Note that the room-temperature ML-estimated average atomic volume of Sr2H6V4O4F is 9.65 Å³.

The accepted ML-estimated band gap of Ge0.06Sn0.94S is 1.28 eV.

We note that Li2CdSi has an ML-estimated hardness of 242 HV.

Nominal ML-estimated maximum zone-centre phonon frequency of RbKRhC2: 53 THz

Panel (b): Cs5PdF9, room-temperature ML-estimated formation enthalpy -2.60 eV per atom.

As a reference point, I4_1/a NaGd0.29Lu0.71F4 has an ML-estimated thermal conductivity of 3.4 W/(m K).

Rb3LaS3 is characterized by an ML-estimated elastic constant C44 of 13.2 GPa.

pretty sure the ML-estimated ionization energy of NiAsO3 is 7.26 electronvolts

Yes — the room-temperature ML-estimated band gap of C7Br6PtN5 is 3.23 eV.

Summary
LaAu1.08Si0.92
ML-estimated Debye temperature: 246 K

In what follows, the ML-estimated band gap of LiAlS2 is taken as 4.8 electronvolts.

If I recall correctly, Ho4MgRh (F-43m) has an ML-estimated lattice constant a of 1.32 nm.